Calculated results with some random noise added

According to approximate HSE06, Sc on Zr's site next to Ti on Zr's site in monoclinic ZrO2 has a transition level above valence band (-1/-2) of 3.91 eV.
At the approximate HSE06 level, a complex of a lanthanum atom occupying a hafnium site and a Li_i interstitial in monoclinic HfO2 (remark: some electrons of La_Hf–Li_i(-1) may be the host's own) shows a transition level for 0/-1 relative to the VBM of 5.61 eV.
At the approximate HSE06 level, a carbon atom occupying a nitrogen site in BN [F-43m] shows a +1/0 thermodynamic level (from VBM) of 0.38 eV.
At the approximate HSE06 level, the Ga_Mg-N_O complex in rock-salt MgO (remark: Ga_Mg–N_O(+4) may not be converged) shows a +4/+2 level, VBM-referenced of 0.49 eV.
At the approximate HSE06 level, the 1NN complex of the Ga monovacancy with Hf on the In sublattice in crystalline InGaZnO4, with Ga and Zn ordered in rows (remark: the host may rearrange around Hf_In–v_Ga(+1); Hf_In–v_Ga can rearrange into a lower defect) shows a transition level above valence band (+1/-1) of 1.09 eV.
According to approximate HSE06, a nearest-neighbor pair of Li in place of one Ga atom and Fe on the Ga site in wurtzite GaN [P63mc] has a 0/-1 thermodynamic level (from VBM) of 0.25 eV.
According to approximate HSE06, Sc at a Hf site in HfZrO4 [Pc] (an ordered alloy) (remark: the host may rearrange around Sc_Hf(+1)) has a ε(+1/0) − E_V of 0.74 eV.
According to approximate HSE06, a complex of Al in place of one Si atom and Mg replacing a Si atom in beta-Si3N4 [P63/m] (remark: the host may rearrange around Al_Si–Mg_Si(+1)) has a +1/0 ionization level above the VBM of 0.35 eV.